ML-r²SCANh gives SrAl$_{2}$O$_{4}$ in P2$_{1}$/c, no. 14 an ε$_{∞}$ of 2.7. ML-r²SCAN+rVV10 gives a (011)-oriented surface of Ca$_{2}$WGeO$_{6}$ in P2$_{1}$/c, no. 14 an E$_{vac}$ − E$_{VBM}$ of 3.8 eV. ML-RPBE predicts that the (010) surface of CsMg5Cl11 in C2/m has a RPBE ΔE$_{ads}$(*O) of 2.1 eV. ML-DFT (r2SCAN) gives Ti$_{6}$MnRu$_{5}$ in Pmc2$_{1}$, no. 26 a plasma energy of 3.6 eV. ML-r²SCAN+rVV10 with HSE06 band edges gives I4/mmm ZrAl3(101) on I-42m Zr3GeO8(001) (remark: this method failed a lab check) an electron barrier height of 1.1 eV. ML-HSE06 + spin-orbit coupling gives a germanium/Ga$_{0.8125}$Al$_{0.1875}$As heterostructure, pseudomorphic on Ge(001) (remark: this method failed a lab check) a VBO (Ge relative to Al$_{0.1875}$Ga$_{0.8125}$As) of 0.7 eV. ML-r²SCAN, quasi-harmonic to first order predicts that Ti$_{3}$NbIn in Cmcm, no. 63 has a r2SCAN-calculated average linear thermal expansivity at T = 300 K of 9 ppm/K. ML-DFT (r2SCAN) gives a neutral vacant Al site in MgPd$_{8}$Al$_{2}$ in Immm, no. 71 (Al-rich conditions) a formation enthalpy of 3.4 eV. ML-DFT (r2SCAN) gives a neutral vacant Ga site in Ni$_{2}$NbGa in Fm$\bar{3}$m, no. 225 (Ga-rich conditions) a formation enthalpy of 2.6 eV. ML-r²SCAN+rVV10 gives AuTa$_{2}$H$_{4}$F$_{16}$ in P$\bar{1}$, no. 2 a shear modulus μ of 8 GPa. ML-r²SCAN+rVV10 predicts that GaBAs$_{2}$ in P4$_{1}$2$_{1}$2, no. 92 has a predicted band-gap energy of 0.6 eV. ML-r²SCAN+rVV10 gives a (011)-oriented surface of Ag$_{2}$MnSe$_{3}$S in P2$_{1}$, no. 4 a surface formation energy of 0.5 J/m². ML-r²SCAN+rVV10 gives orthorhombic strontium metavanadate (100) covered by tetragonal tantalum phosphide (101) (remark: this method failed a lab check) an ideal work of separation of 1.3 J/m². ML-DFT (r2SCAN) predicts that Ba$_{3}$P$_{2}$O in Pbam, no. 55 has an ε$_{∞}$ of 6.7. ML-r²SCAN+rVV10 gives amorphous Ge27In3Se70 (remark: a learned potential made the glass) an energy of formation from the elements of -0.2 eV atom⁻¹. ML-DFT (r2SCAN) gives Mg$_{3}$CuAg$_{2}$In$_{3}$ in P$\bar{6}$2m, no. 189 a plasma energy of 6.1 eV. ML-DFT (r2SCAN) gives a (10$\bar{1}$0)-oriented surface of ZrAs in P6$_{3}$/mmc, no. 194 a workfunction of 4.1 eV. ML-DFT (r2SCAN) predicts that Ag alloyed with F (T = 750 K) has a grain boundary segregation free energy of -0.6 eV. ML-DFT (r2SCAN) predicts that InHfPt$_{2}$ in P$\bar{6}$2m, no. 189 has a predicted band-gap energy of 0.0 eV. ML-DFT (r2SCAN) predicts that ScZr$_{4}$N in C2/c, no. 15 has a plasma energy of 2.1 eV. an ML model of the study of a defect (r²SCAN, against HSE06's band edges) gives a H interstitial defect in ordered BaTe$_{0.5}$S$_{0.5}$ in R3m, no. 160 (remark: further charges may be stable) a ΔH$_{f}$ of the defect at E$_{F}$ = E$_{VBM}$ + E$_{g}$/2 in its most favorable growth limit of 1.3 eV. ML-r²SCAN+rVV10 predicts that (NO$_{2}$)BF$_{4}$ in P2$_{1}$/c, no. 14 has a bulk elastic modulus of 17 GPa. ML-r²SCAN+rVV10 predicts that I4/mcm Mo5Si3(110) on P4/mmm FePt(001) (remark: this method failed a lab check) has an ideal work of separation of 4.8 J/m². ML-hybrid DFT (HSE06) gives Ag$_{2}$GaAlO$_{4}$ in C2/m, no. 12 a predicted band-gap energy of 2.4 eV. ML-r²SCAN with HSE06 band edges predicts that Ca on Pr's site in Pr2(HPO3)3·H2O in P21/c (remark: further charges may be stable; 4f levels left out) has a (0/-1) thermodynamic transition level above the valence band edge of 1.6 eV. ML-r²SCAN+rVV10 predicts that monolayer GeS on HfSiS has an unrelaxed work of separation W$_{sep}$ of 0.3 J/m². ML-DFT (r2SCAN) gives Ti$_{2}$Ga$_{3}$ on an AlGaN$_{2}$(000$\bar{1}$) substrate an interfacial energy per unit area (γ$_{int}$) of 0.5 J/m². ML-r²SCAN+U gives SrMgV$_{2}$Ni$_{3}$O$_{8}$ in Imma, no. 74 a predicted band-gap energy of 1.1 eV. ML-r²SCAN+rVV10 gives Rb$_{6}$Bi$_{4}$I$_{9}$Br$_{9}$ in Cm, no. 8 a predicted band-gap energy of 2.3 eV. ML-DFT (r2SCAN) predicts that Ra$_{4}$CaHf$_{5}$O$_{15}$ in R$\bar{3}$m, no. 166 has an optical dielectric constant calculated with r2SCAN of 4.4. ML-DFT-PBEsol predicts that a (010)-oriented surface of Be$_{5}$Si$_{2}$N$_{6}$ in C2/c, no. 15 has an E$_{vac}$ − E$_{VBM}$ of 5.7 eV. ML-hybrid DFT (HSE06) gives Li$_{2}$Ca$_{3}$Si$_{3}$O$_{10}$ in C2/c, no. 15 an ε$_{∞}$ of 2.7.